However they are worded, all statements below give machine-learned estimates of the named method's results, not calculations or measurements. Some random noise has been added.

Method: ML-estimated HSE06; property: pairing energy (energy released on pairing) for neutral pair from neutral constituents; structure: Cu on Hf's site next to Si on O's site in HfO2 (Pca21); value: 6.3 eV.
Question: For Sb on a host lattice site at the interface of Nb3Ga on Si(111) (remark: an idealized interface), what is the bulk-to-interface transfer energy (dopant energy at the best interface site minus that in the semiconductor) in ML-estimated r²SCAN? Answer: -0.56 eV.
The predicted interface segregation energy (referenced to the dopant inside the semiconductor, negative if the best interface site attracts it) for an interface between PtSn4 and Si(110) containing substitutional Sn (remark: an idealized interface), using ML-estimated r²SCAN, is -0.52 eV.
Here the dopant segregation energy (positive if the dopant prefers the semiconductor interior to every interface site) for S at an interstitial site at the buried interface of LaGe-covered Si(111) (remark: an idealized interface) is given by ML-estimated r²SCAN as -5.30 eV.
The predicted relaxed interfacial work of separation for a layer of Au(001) on a substrate of TaB(101) with 1/3 ML of F sandwiched between them (remark: not checked against measurements), using ML-estimated r²SCAN, is 1.4 J m⁻².
